Task: estimate the ML-DFT (r2SCAN) result for Mn2AsTe in I-42d.
Answer: Young's modulus E 25.0 GPa

Task: estimate the ML-DFT (r2SCAN) result for triclinic Al24WB7N32 in P1.
Answer: hole density-of-states effective mass 7.0 m_0

Q: What does ML-r²SCAN and r²SCAN+rVV10 give for orthorhombic Cs2ZrSe3 in Cmcm?
A: The ionic dielectric constant is 5.5.

Q: What does ML-DFT (r2SCAN) give for Zn3WO6 in P21/c (at 300 K)?
A: The anharmonic phonon linewidth as a percentage of phonon frequency (weighted by heat capacity) is 6.30.

Q: What does ML-r²SCAN+U give for orthorhombic CoInCrO4 in Imma?
A: The Poisson's ratio is 0.342.

Q: What does ML-DFT (r2SCAN) give for tetragonal Ba2MnRh3P4 in P-4m2?
A: The mean sound velocity v_m is 2.87 km s⁻¹.

Task: estimate the ML-DFT (r2SCAN) result for triclinic MgTa2Zn2Cu5Sn in P1.
Answer: stiffness matrix element C12 103 GPa

Q: What does ML-r²SCAN shifted to the HSE06 gap give for trigonal Ca10O(AsO4)6 in P3?
A: The direct absorption edge (α = 10 μm⁻¹) is 6.33 eV.